According to ML-DFT (r2SCAN), the Zn-Co-Pd-Au compound Zn$_{4}$Co$_{2}$Pd$_{9}$Au$_{9}$ (Pmc2$_{1}$) has a mean acoustic wave velocity of 1.92 km s⁻¹. According to ML-DFT (r2SCAN), Sr2Ca2Ga2NiAl2O11 (C2/m) has a mass density of 4.59 g/cm^3.